Machine-learning estimates, not calculations

Q: What does ML-HSE06 hybrid DFT give for the (C_{O} + V_{O}) complex in bixbyite scandium sesquioxide (remark: shallow levels aren't counted)?
A: The acceptor ionization energy (0/−) is 4.15 eV.

Task: estimate the ML-predicted HSE06 hybrid DFT result for the (C_{O} + W_{Hf}) complex in m-hafnium(IV) oxide (remark: shallow levels aren't counted).
Answer: acceptor ionization energy (0/−) 3.77 eV

Q: What does ML-predicted HSE06 hybrid DFT give for the (Pt_{Si} + N_{i}) complex in 4H-carborundum (remark: shallow levels aren't counted)?
A: The (2−/3−) level relative to the valence band maximum is 3.12 eV.

Q: What does ML-predicted HSE06 hybrid DFT give for the (Y_{Si} + N_{i}) complex in alpha-quartz silicon(IV) oxide in P3221, no. 154 (remark: shallow levels aren't counted)?
A: The (2+/+) level relative to the valence band maximum is 0.34 eV.

Task: estimate the ML-predicted HSE06 hybrid DFT result for the (Be_{Ge} + N_{O}) complex in tetragonal germanium(IV) oxide (remark: shallow levels aren't counted).
Answer: (2−/3−) level relative to the valence band maximum 3.59 eV

Task: estimate the estimated HSE06 hybrid DFT result for Ga on Zr's site next to Sb on Zr's site in monoclinic ZrO2 in P21/c (remark: shallow levels aren't counted).
Answer: (+/0) level relative to the valence band maximum 0.6 eV

Task: estimate the ML-predicted HSE06 hybrid DFT result for the (Zr_{B} + Zr_{B}) complex in h-boron nitride (remark: shallow levels aren't counted).
Answer: (2+/+) level relative to the valence band maximum 2.52 eV

Task: estimate the surrogate HSE06 hybrid DFT result for the (In_{Ti} + P_{O}) complex in tetragonal strontium titanium trioxide (remark: shallow levels aren't counted).
Answer: (2+/0) level relative to the valence band maximum 1.99 eV

Task: estimate the estimated HSE06 hybrid DFT result for C on S's site next to Sn on W's site in 2H-WS2 in P63/mmc (remark: shallow levels aren't counted).
Answer: (−/2−) level relative to the valence band maximum 0.75 eV

Task: estimate the ML-estimated HSE06 hybrid DFT result for the (Ge_{Y} + N_{i}) complex in cubic yttrium sesquioxide (remark: shallow levels aren't counted).
Answer: (2−/3−) level relative to the valence band maximum 4.52 eV

Task: estimate the surrogate HSE06 hybrid DFT result for Nb on Ga's site next to Zn on Ga's site in beta-Ga2O3 in C2/m (remark: shallow levels aren't counted).
Answer: (2+/+) level relative to the valence band maximum 0.26 eV

Q: What does surrogate HSE06 hybrid DFT give for the (Sb_{In} + F_{i}) complex in InGaZnO4 (indium gallium zinc oxide) in P2/m, no. 10 (an ordered alloy) (remark: shallow levels aren't counted)?
A: The (2+/+) level relative to the valence band maximum is 0.16 eV.